Estimates, from a fitted model

Columns: ML-estimated bandgap [electronvolts]; ML-estimated Debye temperature θ_D [K]; ML-estimated thermal conductivity [W/(cm K)]
Tl2FeSb6C5O, 1.13, 192, 0.0224
Rb$_{3}$B$_{12}$IO$_{12}$, 5.17, 375, 0.0237
Cs2MgSe8Si3, 2.90, 163, 0.0065
Gd0.98Eu0.01Tb0.01Al0.85Ga0.15O3, 6.74, 572, 0.0442
EuAlCuS$_{3}$, 2.28, 287, 0.0142
Ga$_{0.878}$In$_{0.122}$As$_{0.1}$Sb$_{0.9}$, 0.59, 263, 0.059
Ag0.2K1.8ZrO3, 4.06, 361, 0.0141
In0.8Ga0.24As0.2P0.76, 1.47, 305, 0.080
PbTe$_{0.55}$Se$_{0.35}$S$_{0.085}$O$_{0.015}$ (Fm-3m, #225), 0.31, 165, 0.0103
DyTmO3, 5.68, 402, 0.0289
BHO (Pnma, #62), 7.96, 332, 0.0472
HfS$_{0.14}$Se$_{1.86}$, 1.18, 196, 0.0397
Al0.8Ga1.2O3, 5.87, 688, 0.098
YAl$_{3}$B$_{4}$S$_{12}$, 3.27, 366, 0.0208
NaCdGaS3, 3.09, 238, 0.0175
Mg$_{0.246}$B$_{0.574}$Al$_{0.405}$Si$_{0.775}$O$_{3}$, 8.32, 788, 0.054
Li$_{2}$Te$_{4}$Hg$_{3}$, 1.07, 143, 0.0063
tin tetrachloride, 4.64, 135, 0.0125
Sb$_{1.93}$Cr$_{0.07}$Te$_{3}$, 0.26, 162, 0.0111
SrHgSiS$_{4}$ (Ama2, #40), 3.27, 235, 0.0073
Sc$_{0.6}$Cr$_{0.4}$AgP$_{2}$Se$_{6}$, 1.19, 191, 0.0183
Eu3CrRu4Br2O12, 1.19, 322, 0.0368
Ti$_{0.98}$P$_{0.02}$O$_{2}$, 3.23, 729, 0.065
TbCu0.71Ag0.29S2, 2.17, 277, 0.0085
Li$_{5}$O$_{6}$Cl, 6.44, 552, 0.0253
Cs$_{3}$Cd$_{6}$Sb$_{5}$, 0.55, 149, 0.0083
In$_{1.88}$Sb$_{0.112}$S$_{2.85}$Se$_{0.15}$, 2.17, 239, 0.0125
Zn$_{6}$S$_{5}$Br$_{2}$, 2.90, 257, 0.0197
CeO$_{0.5}$S$_{1.5}$, 1.85, 313, 0.0240
BaCoTeF, 0.98, 213, 0.0173
GeBiTe$_{3}$, 0.15, 163, 0.0071
Gd$_{2}$FeSe$_{4}$, 0.90, 223, 0.0131